La2Te2W2O15 [Imm2], (112) surface, from the bulk band edges / ML-r2SCAN meta-GGA / ionization energy 7.63 eV
Ba4AlSb4 [P42/nmc] / ML-r2SCAN meta-GGA / unscreened plasma frequency ωp from the r²SCAN functional 1.58 eV